Estimated by a model fitted to DFT

formula & functional & remark & work of separation [J/m²] \\
\hline
TaB(001) deposited on CuInS2(110) & surrogate r²SCAN+rVV10 & this method failed a lab check: work of separation & 2.19 \\
Pm-3m PrCd(110) on R-3c Ti2O3(01-12) & surrogate r²SCAN+rVV10 & - & 1.66 \\
YNiSb(110) deposited on Bi2S3(100) & surrogate r²SCAN+rVV10 & - & 1.41 \\
LuMg(100) deposited on AgGaTe2(101) & surrogate r²SCAN+rVV10 & this method failed a lab check: work of separation & 2.4 \\
LaZn(100) deposited on Pd4Se(110) & surrogate r²SCAN+rVV10 & - & 4.06 \\
Im-3m Na(100) on Pnnm RuSb2(110) & surrogate r²SCAN+rVV10 & this method failed a lab check: work of separation & 1.18 \\
HfGe2(010) deposited on LaS(100) & surrogate r²SCAN+rVV10 & - & 1.96 \\
Be(0001) on VB(101) (CrB structure) & surrogate r²SCAN+rVV10 & this method has passed no lab check, and failed one on pairs that react & 3.64 \\